Properties predicted by machine learning for possibly hypothetical materials (not simulated directly)

AgBO₂ (I4̄2d, tetragonal)
functional: ML-DFT (r2SCAN)
modulus of rigidity: 80 GPa

ScPt₈ (I4/mmm, tetragonal)
functional: ML-r2SCAN+rVV10
modulus of rigidity: 92 GPa

ordered Mg₀.₂Cd₀.₈Te (I4̄m2, tetragonal)
functional: ML-r2SCAN+rVV10
modulus of rigidity: 13.3 GPa

Zn₂As₂S₇ (C2/m, monoclinic)
functional: ML-r2SCAN+rVV10
modulus of rigidity: 14.8 GPa

La₆RhGe₂ (P6̄2m, hexagonal)
functional: ML-DFT (r2SCAN)
modulus of rigidity: 18.3 GPa

AgIn₃Se₅ (C222₁, orthorhombic)
functional: ML-r2SCAN+rVV10
modulus of rigidity: 14.4 GPa

MgYZrN₃ (R3m, rhombohedral)
functional: ML-DFT (r2SCAN)
modulus of rigidity: 104 GPa

Nb4Fe3Ni6Ag3 (P-1)
functional: ML-DFT (r2SCAN)
modulus of rigidity: 61 GPa

Zn₃Ga₈Sn₁₆ (Pn3̄, cubic)
functional: ML-DFT (r2SCAN)
modulus of rigidity: 23.2 GPa

Na₂Nd₆Y₄ScSe₉ (R32, rhombohedral)
functional: ML-DFT (r2SCAN)
modulus of rigidity: 31.6 GPa

Ag₂MgSnTe₄ (I4̄, tetragonal)
functional: ML-DFT (r2SCAN)
modulus of rigidity: 12.7 GPa

TlAgMg₂Se₄ (Pmn2₁, orthorhombic)
functional: ML-r2SCAN+rVV10
modulus of rigidity: 13.6 GPa